Within ML-r2SCAN+rVV10, a CoPt(001) [P4/mmm]/copper zinc germanium selenide (001) [I-42m] stack is found to have a minimum interfacial distance of 2.42 angstrom.

Within ML-DFT-r2SCAN, PtMo2Ti [#216] is found to have an imaginary dielectric function ε2 (interband only) at 0.5 eV of 92.

Within ML-r2SCAN+rVV10, PtBiS3 [#143] is found to have a density of states at the Fermi level of 0.281 per eV per atom.

AlAu4Ni2Y [#166] was studied in ML-DFT-r2SCAN, where its R(633 nm) equals 63.9 %.

Nb incorporated on the Zr sublattice in ZrSe2 [#164] was studied in ML-r2SCAN+rVV10 with HSE06 band edges (remark: further charges may be stable), where its (0/-) thermodynamic transition level below the conduction band edge equals 0.18 eV.

Within ML-r2SCAN+U, NiNaK2OF5 [#107] is found to have a modulus of elasticity in tension of 59 GPa.

MoCo [P4/mmm] was studied in ML-DFT-r2SCAN, where its density of states at the Fermi level equals 0.534 per eV per atom.

Within ML-DFT-r2SCAN, La3Ba3IrAu2 [P-62m] is found to have an optical dielectric constant (real part, 633 nm) of -6.9.